ML-PBEsol + spin-orbit coupling predicts that GeTe₁₁Zr₃ in P2/c, monoclinic has a phonon-limited resistivity at 300 K of 84 μΩ cm.
ML-r²SCAN gives La₅PdRu₂ in I4/mcm, tetragonal a phonon-limited resistivity at 300 K of 166 μΩ cm.
ML-r²SCAN predicts that As₈Ca₂Nb₃Ni₆Y₃ in I4/mmm, tetragonal has a phonon-limited resistivity at 300 K of 60 μΩ cm.
ML-r²SCAN gives Co₄NiP in P4/mcc, tetragonal a phonon-limited resistivity at 300 K of 23.8 μΩ cm.
ML-PBEsol + spin-orbit coupling predicts that ZrSc2Ir5Pt10 in C2/m has a phonon-limited resistivity at 300 K of 39.8 μΩ cm.
ML-r²SCAN gives TbAgSb2 in P4/nmm a phonon-limited resistivity at 300 K of 21.6 μΩ cm.
ML-PBEsol predicts that CoGaMn in P6₃/mmc, hexagonal has a phonon-limited resistivity at 300 K of 17.5 μΩ cm.
ML-r²SCAN gives Co₂NbW in P2₁/m, monoclinic a phonon-limited resistivity at 300 K of 36.6 μΩ cm.
ML-PBEsol predicts that AlGeZr in Cmcm, orthorhombic has a phonon-limited resistivity at 300 K of 18.1 μΩ cm.
ML-r²SCAN gives LiSrCu2As2 in P-3m1 a phonon-limited resistivity at 300 K of 23.6 μΩ cm.
ML-r²SCAN predicts that B₂Ir₃ in P4/mbm, tetragonal has a phonon-limited resistivity at 300 K of 23.0 μΩ cm.
ML-r²SCAN predicts that Co₅P₆Si₃Ti₆V₂ in Cmcm, orthorhombic has a phonon-limited resistivity at 300 K of 88 μΩ cm.
ML-r²SCAN gives DyY3Zr4N8 in Pm a phonon-limited resistivity at 300 K of 16.4 μΩ cm.
ML-r²SCAN gives AcH₂ in Fm-3m, cubic a phonon-limited resistivity at 300 K of 20.9 μΩ cm.
ML-PBEsol predicts that La₄MgRh in F-43m, cubic has a phonon-limited resistivity at 300 K of 283 μΩ cm.
ML-r²SCAN gives TaTc2Si in P4/mmm a phonon-limited resistivity at 300 K of 16.5 μΩ cm.